Estimates, from a fitted model

# ML-estimated elastic stiffness constant C44 [GPa]; ML-estimated total thermal conductivity [W/(m K)]; ML-estimated ΔH_f [eV per atom]; ML-estimated volume per atom [Å³]; ML-estimated H_V [GPa]
CaF₃Tl: 22.4 1.38 -3.18 17.3 1.58
AuF₅Ni: 20.1 2.00 -1.55 13.3 2.78
Cl₆SrZr (R3̄m, #166): 8.2 1.05 -2.37 29 1.14
In₂Nb: 50 14.0 -0.11 21 3.16
W₀.₁Hf₀.₉Cl₆.₂ (Pm3̄m, #221): 6.2 1.25 -1.48 29 1.02
SbSe₃Tl₃: 8.5 0.318 -0.35 30 0.58
O₁₈Ti₅Y₄Zn₂: 73 1.99 -3.35 11.6 10.3
La₂O₇Se₂: 35.1 2.28 -2.46 14.8 3.40
BiN: 40.4 9.3 0.37 17.9 3.22
Ga0.98In0.02S: 9.5 8.2 -1.07 22 1.97
AlBiO4: 105 13.6 -1.94 11.0 11.5
SeF6: 2.46 1.47 -1.62 14.8 0.95
Lu₁.₉₂Co₀.₀₈O₃: 79 6.8 -3.80 13.8 11.5
AsCsF₅K: 7.5 0.73 -2.64 19.4 1.01
K3In3BAs5: 12.9 1.41 -0.38 29 2.50
HN₄Na₅Si₂ (P4/ncc, #130): 29.4 2.85 -0.75 13.5 4.36
Mo5SiO2: 104 13.1 -0.82 12.9 11.5
MnO₄Sm₂: 61 2.74 -3.30 13.9 6.4
K2SCl6: 9.8 0.97 -1.14 26 0.91
FeMn₂: 116 13.6 -0.04 12.1 6.1
Ni₂Sn: 45.8 29.7 -0.23 13.5 3.99
CsO₃: 4.01 0.85 -0.68 21 1.10
CePt₃: 47.5 5.1 -0.94 17.8 4.05
Mo₃Ru (Pm3̄n, #223): 90 16.6 0.02 15.2 7.2
CoO₁₅Pb₃Ta₄Zn: 56 1.31 -2.36 13.1 6.2
C₃Rb: 4.06 8.1 0.12 21 2.35
Br₂CsTl: 4.89 0.367 -1.46 38 0.219
ordered Cs₀.₅K₀.₅Cl: 5.3 1.38 -2.28 35 0.148
Na6Bi4O9: 28.2 1.79 -1.51 15.5 2.67
CrMn₂S: 69 5.4 -0.47 13.4 4.86
RbNa2: 1.96 35.5 0.01 55 0.176
Mg0.93Zn0.07O: 145 13.1 -3.04 9.3 9.2